Read every value below as a machine-learned estimate of what the stated method would give, not as a calculation or measurement. Some random noise has been added.

The binding energy of the complex (> 0 is attractive) for neutral defects obtained with ML-predicted HSE06 hybrid DFT for a complex of a Ga vacancy defect and P at the Sb position in gallium antimonide-I is -0.06 eV.
We report the ML-predicted HSE06 hybrid DFT pair binding energy for neutral pair from neutral constituents (isolated defects minus complex) for the C_Mg–Ge_Mg center in cubic MgO (Fm-3m) as about 1.7 eV.
The pairing energy (neutral defects, > 0 is attractive) that ML-predicted HSE06 hybrid DFT assigns to Sc on Ge's site next to interstitial vanadium in rutile GeO2 (P42/mnm) is 3.7 eV.
Entry for Ni on Mo's site next to interstitial Mo in 2H-MoS2 (P63/mmc): ML-predicted HSE06 hybrid DFT binding energy for neutral defects (energy released on pairing) = 4.2 eV.
Question: For a pair made of a vacancy on the oxygen sublattice and fluorine incorporated on the oxygen sublattice in ordered Hf0.5Zr0.5O2 (Pc, chemically ordered alloy), what is the complex binding energy (neutral pair from neutral constituents, positive = bound) in ML-predicted HSE06 hybrid DFT? Answer: about -0.2 eV.
For the tungsten-zirconium pair (W_Ce–Zrᵢ) in ceria (CeO₂), the ML-predicted HSE06 hybrid DFT E_bind (> 0 is attractive) for neutral defects is 1.2 eV.
The ML-predicted HSE06 hybrid DFT binding energy (positive if they attract) (between neutral defects) for Te on O's site next to interstitial Na in MgO (Fm-3m) is 0.8 eV.
For the defect-defect binding energy for an extra Co atom on the monolayer in the first coordination shell of substitutional Bi on the S site in ML MoS$_{2}$ (remark: all defects neutral), the ML-predicted HSE06 hybrid DFT value is about 1.32 eV.
For reference, the ML-predicted HSE06 hybrid DFT binding energy (neutral defects, positive if bound) for Br_{C}-Li_{i} in zinc-blende SiC is 0.4 eV.
The table lists the ML-predicted HSE06 hybrid DFT binding energy of the complex for neutral pair from neutral constituents (> 0 is attractive) for interstitial Mo next to interstitial Zn in theta-Al2O3 (C2/m) as 0.1 eV.
